Crystal; Symmetry; Case; Functional; Remark; Result
barium zirconate (100)/copper tantalum telluride (100) junction; -; -; ML-r²SCAN+rVV10 with HSE06 band edges; -; VBM of BaZrO3 relative to Cu3TaTe4 -1.28 eV
indium arsenide/Hg0.1875Zn0.4375Mg0.375S0.0625Se0.5Te0.4375 heterojunction on a (001) GaSb substrate; -; -; ML-HSE06+SOC; this method failed a lab check; CBM of Hg0.1875Zn0.4375Mg0.375S0.0625Se0.5Te0.4375 relative to InAs 0.87 eV
amorphous Y17.4Hf14.8Al4.8O63; -; -; ML-r²SCAN with HSE06's shift; "a learned potential made the glass; this method failed a lab check"; predicted Tauc gap energy ET 5.55 eV
amorphous Zr26.7La5.2B2.8O65.3; -; -; ML-DFT-r2SCAN; a learned potential made the glass; static relative permittivity 23.0
amorphous Zr29Y28Ta25Hf18 oxide; -; -; ML-DFT-r2SCAN; a learned potential made the glass; static relative permittivity 20.8
fcc copper; -; single manganese impurity atom; ML-DFT-r2SCAN; -; enthalpy of solution from the pure element 0.16 eV
a-SiO2/a-HfO2 (oxide layer: 75% Ce + 25% Cs); -; -; ML-DFT-r2SCAN; "a learned potential made the glass; this method failed a lab check; the HfO2 is largely crystalline"; ΔVT -0.714 V
tetragonal Y28Mg4Zn21Ni15; P4/mmm; -; ML-DFT-r2SCAN; -; shear modulus μ 34.9 GPa
cubic Ho3Pd6Ge2; Im-3m; -; ML-DFT-r2SCAN; -; bulk modulus 123 GPa
zirconium diboride/aluminum nitride (10-10) contact; -; -; ML-DFT-r2SCAN; -; interfacial energy 2.98 J/m²
Ga3Nb/amorphous hafnium silicate; -; -; ML-DFT-r2SCAN; "a learned potential made the glass; this method failed a lab check"; Φm,eff 4.30 eV
Cr3H22S7IN21O4; P-1; -; ML-DFT-HSE06; -; predicted VBM–CBM gap 2.96 eV